Output of a DFT surrogate for known or invented materials (not first-principles results):

With ML-r²SCAN, we obtain for Mn9Cr7NiSe32 (P-4m2) a −ε1/ε2 at 633 nm of 0.00.

With ML-r²SCAN, we obtain for L12-ordered NiPd3 a first (lowest) plasmon energy of 7.7 eV.

With ML-r2SCAN+rVV10, we obtain for Bi(0001) on a SiO2(111) (α-cristobalite type) substrate (remark: this method failed a lab check) an interfacial work of adhesion (bounded above by 2γ of the metal) of 0.309 J/m^2.

Calculations on CIn(AsO4)2 (I-4) with ML-r2SCAN shifted to the HSE06 gap yield a n (E ∥ c, λ = 589 nm) of 1.85.

Calculations on SrLaAuS3 (Cmcm) with ML-r2SCAN and HSE06 yield an electronic polarizability of 22.2 Å³ per formula unit.

With ML-r²SCAN, we obtain for Sc4ZnCuIr4 (Immm) a reflectivity (633 nm) of 56.9 %.

With ML-r²SCAN, we obtain for Cu8O (I4/mmm) a Re(ε) at 633 nm of -8.1.

Calculations on Ti2Al3Zn2Si7Ni5Ir2 (Cmmm) with ML-r²SCAN yield a magnetic moment of 0.000 μ_B/atom.